Throughout this document, values are a machine-learned model's estimates of what the named functional would produce, not calculations or measurements. Some random noise has been added.

For an extra Mo atom between lattice sites held at a dopant-vacancy complex of composition SV in Si (Fd-3m), we find the surrogate HSE06 interstitial trapping energy (energy before capture minus energy after, neutral charge states throughout) to be 3.2 eV.
For the Te2V cluster in germanium with a single Cr interstitial attached (remark: all defects neutral), the surrogate HSE06 interstitial-to-cluster binding energy is about 1.9 eV.
Surrogate HSE06 | the N_i defect immediately neighbouring a single N atom replacing Si in SiGe, ordered as zinc blende (the real alloy is random) | pair binding energy (neutral charge states, negative if unbound) | about 2.0 eV
Here the binding energy of the added interstitial for an interstitial N atom trapped by a cluster of two C substituted next to a vacancy in Si (Fd-3m) (remark: all defects neutral) is given by surrogate HSE06 as 3.3 eV.
System: SiGe, ordered as zinc blende (the real alloy is random) with Mg occupying one Ge site sitting right next to one Sn atom in place of a host Si atom (remark: all defects neutral); functional: surrogate HSE06; defect-pair binding energy: 0.37 eV.
Our surrogate HSE06 estimate of the pair binding energy (neutral charge states, negative if unbound) for Si containing substitutional Se and a single F atom replacing Si as nearest neighbours is 2.7 eV.
